- a-B39H29Si19C13 (mass density 1.914 g cm⁻³): ML-r2SCAN+rVV10 (remark: a learned potential made the glass) Young's modulus 109 GPa
- a-(HfO2)0.895(Ta2O5)0.055(La2O3)0.05: ML-r2SCAN (remark: a learned potential made the glass) total dielectric constant (electronic + ionic) 19.9
- P63/mmc MoS2(0001) on P4/mbm KAlF4(001): ML-r2SCAN+rVV10 with HSE06 band edges valence band discontinuity ΔE_v (positive if higher in MoS2) 2.38 eV
- a-(Al2O3)0.481(SiO2)0.45(Y2O3)0.07: ML-HSE06 (remark: a learned potential made the glass) predicted E_gap (incl. tail states) 5.53 eV